Estimates, from a fitted model

Columns: ML-estimated bulk modulus [GPa]; ML-estimated average atomic volume [Å³]; ML-estimated enthalpy of formation [eV/atom]
Sm5(SnSb)2 | 60 28.8 -1.08
LiCoTe2 | 47 20.8 -0.53
Nd0.06La0.94H2 | 63 15.11 -0.71
SbMn2O5 | 160 11.33 -1.89
W0.9Ca0.1B4.2 | 270 8.30 -0.27
Nd0.95La0.05VGe3 | 100 18.75 -0.60
Ti2AlGe | 120 16.14 -0.58
RbEu(NiAs)4 | 48 19.35 -0.59